Rough figures, taken from calculations and perturbed at random

Compound & System & Theory & Result \\
\hline
rutile GeO₂ & Al diffusing interstitially, q = +3 & approximate HSE06 & migration energy (Em) parallel to [0 0 1] 0.14 eV \\
zircon-type ZrSiO₄ & N diffusing interstitially, q = -3 & approximate r2SCAN & 3D migration barrier 1.14 eV \\